Estimates, from a fitted model

# ML-estimated static relative permittivity; ML-estimated band gap [eV]; ML-estimated thermal conductivity [W/(m K)]; ML-estimated Debye characteristic temperature [kelvins]; ML-estimated formation enthalpy [eV/atom]
Ca5Ge2As6 17.3 0.85 1.67 294 -0.95
PbTi0.73Hf0.27O3 187 3.79 1.58 296 -2.57
Co2S3 14.5 0.52 7.7 454 -0.53
Ba2YbN0.2P0.8Ce0.018O6.04 17.4 3.73 2.66 368 -3.28
Cu2O3 14.5 1.04 13.2 456 -0.48
Ba2YbNbAu0.009Ce0.009O6.036 34.5 3.85 3.01 399 -3.45
LaScNbO6 29.5 4.05 2.17 467 -3.50
Ge0.9Si0.1O2 7.3 5.14 8.0 415 -2.06
KMgVO4 7.2 3.56 2.48 410 -2.66
Ba15NdAs3N16 18.6 0.80 1.15 226 -0.81
Sm2NiSnO6 17.2 3.42 2.84 438 -2.78
Zn0.99Cu0.01WO4 15.2 3.62 3.05 371 -2.12
NaInRh4O8 11.8 1.75 6.5 375 -1.24
Sr3FeIr1.96Bi0.04O8.5 19.7 0.50 2.30 334 -2.07
Sm2SiSO4 [Pbcm] 15.3 3.63 2.22 405 -3.37
YAl3B4S12 9.7 3.27 2.08 366 -1.04
RbGd(RuO4)2 13.0 1.37 2.05 265 -1.74
Cu11N3 12.4 1.25 4.20 312 0.20
YTiNbO6 [Pbcn] 24.9 3.61 2.62 525 -3.37
Dy2Sn2S7 19.7 1.64 0.97 292 -1.35
CeDy3S6 18.0 1.49 1.33 288 -2.36
F13NaPt2Rb4 5.5 3.18 0.99 217 -2.39
Ba2EuGe2O7 11.0 2.69 2.12 326 -2.77
Be0.25Cu0.75O 9.2 1.78 6.8 414 -1.31